Estimates for ideal, clean interfaces

1. F-43m NiMnSb(111) deposited on P6_422 TaSi2(0001): ML-predicted r2SCAN+rVV10 work of separation 3.3 J/m²
2. Fd-3m PrPt2(110) deposited on P4/nmm SnO(001): ML-predicted r2SCAN+rVV10 (remark: this method failed a lab check: work of separation) work of separation 1.3 J/m²
3. Fm-3m LiCl(100) deposited on I-4 Cu2ZnSnS4(100): ML-predicted r2SCAN+rVV10 work of separation 0.2 J/m²
4. Cmcm V2B3(111) on F-43m NiMnSb(111): ML-predicted r2SCAN+rVV10 work of separation 3.7 J/m²
5. Au(001) on YVO4(100) (zircon structure): ML-predicted r2SCAN+rVV10 (remark: this method failed a lab check: a work of adhesion's change between two substrates) work of separation 0.6 J/m²
6. P-3m1 NiTe2(0001) deposited on Pnma SrIn2O4(001): ML-predicted r2SCAN+rVV10 (remark: this method failed a lab check: work of separation) work of separation 0.7 J/m²
7. Pnma Co2Si(101) deposited on P-3m1 Ge2Sb2Te5(0001): ML-predicted r2SCAN+rVV10 (remark: this method failed a lab check: work of separation) work of separation 1.7 J/m²
8. Fd-3m TiW(111) [bcc (111)] deposited on Pm-3m Fe4N(100): ML-predicted r2SCAN+rVV10 work of separation 5.2 J/m²
9. Pm-3m VTc(110) deposited on Fm-3m ThP(100): ML-predicted r2SCAN+rVV10 work of separation 3 J/m²
10. P6_3/m Nb3S4(11-20) deposited on Cmcm ScGe(001): ML-predicted r2SCAN+rVV10 work of separation 0.9 J/m²
11. Pnma Cr3C2(001) deposited on Pca2_1 CoAsS(010): ML-predicted r2SCAN+rVV10 (remark: this method failed a lab check: work of separation) work of separation 3 J/m²
12. Al(111)/MoO2(100) stack: ML-predicted r2SCAN+rVV10 (remark: this method has passed no lab check, and failed one on pairs that react) work of separation 2 J/m²